# Properties predicted by machine learning for materials that may not exist (not simulated directly)

Calculations on the point defect Va_Fe⁰ in Mn₄Fe₄Ni₄GeSi₃ in #215 with ML-r2SCAN yield a vacancy-induced Δμ_tot of -1.68 Bohr magnetons.

With ML-r2SCAN+rVV10, we obtain for a neutral Ag vacancy in Ag2CdSiTe2S2 in C2 a vacancy-induced Δμ_tot of 0.00 Bohr magnetons.

With ML-r2SCAN+U, we obtain for the point defect Va_O⁰ in Co₂GeO₄ in #74 a vacancy-induced Δμ_tot of 0.00 Bohr magnetons.

Calculations on the point defect Va_O⁰ in Ba₂La₂O₅ in #55 with ML-r2SCAN yield a vacancy-induced Δμ_tot of 0.01 Bohr magnetons.

With ML-r2SCAN, we obtain for the point defect Va_O⁰ in Ti₂WO₆ in #14 a vacancy-induced Δμ_tot of 0.08 Bohr magnetons.

With ML-r2SCAN+rVV10, we obtain for the point defect Va_S⁰ in LiSmS₂ in #14 (remark: 4f moments left out) a vacancy-induced Δμ_tot of 0.00 Bohr magnetons.

Calculations on the point defect Va_Bi⁰ in BiPtGe in #14 with ML-r2SCAN yield a vacancy-induced Δμ_tot of 0.00 Bohr magnetons.

Calculations on the point defect Va_N⁰ in NaBa₅Ge₅N₂ in #59 with ML-r2SCAN yield a vacancy-induced Δμ_tot of 0.00 Bohr magnetons.

Calculations on the point defect Va_F⁰ in F₂Ni₁₇ in #166 with ML-r2SCAN yield a vacancy-induced Δμ_tot of 0.62 Bohr magnetons.

Calculations on the point defect Va_O⁰ in Pt₂MgO₆ in #136 with ML-r2SCAN yield a vacancy-induced Δμ_tot of -0.03 Bohr magnetons.

With ML-r2SCAN, we obtain for the point defect Va_Ir⁰ in Mn₂CoIr in #119 a vacancy-induced Δμ_tot of 0.66 Bohr magnetons.

With ML-r2SCAN, we obtain for the point defect Va_C⁰ in Hf₃Sc₅C₅N in #6 a vacancy-induced Δμ_tot of 0.00 Bohr magnetons.

Calculations on the point defect Va_Cr⁰ in Mg₁₆Cr₉ in #216 with ML-r2SCAN yield a vacancy-induced Δμ_tot of 2.67 Bohr magnetons.

With ML-r2SCAN+U, we obtain for the point defect Va_O⁰ in CoTi₄(VO₄)₆ in #148 a vacancy-induced Δμ_tot of 1.65 Bohr magnetons.

Calculations on the point defect Va_N⁰ in PrCrTiN₃ in #44 with ML-r2SCAN+rVV10 (remark: 4f moments left out) yield a vacancy-induced Δμ_tot of 0.70 Bohr magnetons.

With ML-r2SCANh, we obtain for a neutral Cd vacancy in Cd3Zn7Al4Se15 in P1 a vacancy-induced Δμ_tot of 0.00 Bohr magnetons.

With ML-r2SCAN, we obtain for the point defect Va_Sc⁰ in ScAl in #166 a vacancy-induced Δμ_tot of 0.01 Bohr magnetons.

Calculations on the point defect Va_O⁰ in Na₄CoGa₃O₈ in #2 with ML-r2SCAN yield a vacancy-induced Δμ_tot of 0.00 Bohr magnetons.

Calculations on the point defect Va_Ag⁰ in Tl₄Ag₂Se in #122 with ML-r2SCAN+rVV10 yield a vacancy-induced Δμ_tot of 0.00 Bohr magnetons.

With ML-r2SCAN, we obtain for the point defect Va_Ca⁰ in CaIr₂Mg₂ in #129 a vacancy-induced Δμ_tot of 0.01 Bohr magnetons.

Calculations on the point defect Va_Y⁰ in Ac₂YHf₃Sc₄Mo₈ in #38 with ML-r2SCAN yield a vacancy-induced Δμ_tot of 0.00 Bohr magnetons.

Calculations on the point defect Va_Sc⁰ in Sc₉Co₄In₂Cu in #160 with ML-r2SCAN yield a vacancy-induced Δμ_tot of 0.17 Bohr magnetons.

With ML-r2SCAN, we obtain for the point defect Va_N⁰ in YAlBi₂N₄ in #11 a vacancy-induced Δμ_tot of 0.00 Bohr magnetons.

Calculations on the point defect Va_Ge⁰ in Ba₂SnGeN in #11 with ML-r2SCAN yield a vacancy-induced Δμ_tot of 0.00 Bohr magnetons.